Surrogate-model predictions

At the ML-predicted DFT-r2SCAN level, diffusion of interstitial Ni in bixbyite Sc2O3 (charge state +1) shows a migration barrier of 1.01 eV.
According to estimated DFT-r2SCAN, diffusion of interstitial In in 3C-SiC (charge state +3) has a migration barrier of 3.37 eV.
According to surrogate DFT-r2SCAN, diffusion of interstitial Zr in bulk 2H-WSe2 (charge state +2) has a migration barrier of 1.83 eV.
At the ML-estimated DFT-r2SCAN level, diffusion of interstitial He in fcc Pt shows a migration barrier of 0.55 eV.
According to ML-DFT-r2SCAN, Co migration by the interstitial mechanism in YF3 [Pnma] (orthorhombic, charge +1) has a migration barrier of 1.27 eV.
According to ML-DFT-r2SCAN, C migration by the interstitial mechanism in Si2N2O [Cmc21] (orthorhombic, charge -2) has a migration barrier of 1.97 eV.
At the surrogate DFT-r2SCAN level, diffusion of interstitial Mo in tetragonal SrTiO3 (charge state +4) shows a migration barrier of 2.45 eV.
According to ML-DFT-HSE06, diffusion of interstitial Al in diamond-cubic Si (charge state +3) has a migration barrier of 1.04 eV.
According to ML-DFT-HSE06, Cr migration by the interstitial mechanism in BN [F-43m] (zinc-blende, charge +3) has a migration barrier of 2.59 eV.
According to surrogate DFT-r2SCAN, Ti migration by the interstitial mechanism in GaSb [F-43m] (zinc-blende, charge +2) has a migration barrier of 1.2 eV.
At the surrogate DFT-r2SCAN level, diffusion of interstitial N in β-Ga2O3 (charge state -1) shows a migration barrier of 1.26 eV.
At the ML-DFT-r2SCAN level, diffusion of interstitial Ta in zinc-blende ZnSe (charge state +1) shows a migration barrier of 1.1 eV.
At the estimated DFT-r2SCAN level, diffusion of interstitial Hf in wurtzite AlN (charge state +1) shows a migration barrier of 1.63 eV.
At the ML-DFT-r2SCAN level, diffusion of interstitial Co in zircon-type HfSiO4 (charge state +3) shows a migration barrier of 1.07 eV.
At the estimated DFT-r2SCAN level, diffusion of interstitial Ti in zinc-blende CdTe (charge state +2) shows a migration barrier of 0.98 eV.
According to surrogate DFT-HSE06, diffusion of the Ti_{Be}-v_{Be} complex in wurtzite BeO (charge state 0) has a migration barrier of 2.38 eV.
At the ML-estimated DFT-r2SCAN level, diffusion of interstitial Zr in rhombohedral YOF (charge state +4) shows a migration barrier of 2.14 eV.
At the ML-DFT-r2SCAN level, diffusion of interstitial Cu in θ-Al2O3 (charge state +2) shows a migration barrier of 0.49 eV.
At the estimated DFT-r2SCAN level, Mn migration by the interstitial mechanism in SiGe [F-43m] (ordered zinc-blende, charge +2) shows a migration barrier of 0.72 eV.
At the ML-predicted DFT-r2SCAN level, Cr migration by the interstitial mechanism in In2O3 [Ia-3] (bixbyite, charge +2) shows a migration barrier of 1.08 eV.
At the ML-predicted DFT-r2SCAN level, diffusion of interstitial I in monoclinic ZrO2 (charge state +1) shows a migration barrier of 1.83 eV.
At the ML-DFT-r2SCAN level, diffusion of interstitial Ni in wurtzite ZnO (charge state 0) shows a migration barrier of 0.76 eV.
According to surrogate DFT-r2SCAN, Cl migration by the vacancy mechanism in GaN [P63mc] (wurtzite, on N's site, paired with a vacancy of N, charge +1) has a migration barrier of 4.36 eV.
According to estimated DFT-HSE06, diffusion of interstitial Si in cuprite Cu2O (charge state 0) has a migration barrier of 0.55 eV.